Output of a DFT surrogate for known or invented materials (not calculations):

| Compound | Theory | Remark | Predicted optical gap E$_{opt}$ from Tauc extrapolation [eV] |
|---|---|---|---|
| non-crystalline Sc$_{14}$Sb$_{47}$Te$_{39}$ | ML-r²SCAN with HSE06's shift | a learned potential made the glass; this method failed a lab check | 0.64 |
| non-crystalline Si$_{0.43}$Al$_{0.35}$B$_{0.22}$O$_{1.29}$N$_{0.283}$ | ML-r²SCAN with HSE06's shift | a learned potential made the glass; this method failed a lab check | 5.84 |
| non-crystalline Mg$_{36}$Se$_{53}$S$_{11}$ | ML-r²SCAN with HSE06's shift | a learned potential made the glass; this method failed a lab check | 2.58 |
| non-crystalline (SiO$_2$)$_{0.663}$(TeO$_2$)$_{0.204}$(TiO$_2$)$_{0.112}$(Nb$_2$O$_5$)$_{0.02}$ | ML-r²SCAN with HSE06's shift | a learned potential made the glass; this method failed a lab check | 4.23 |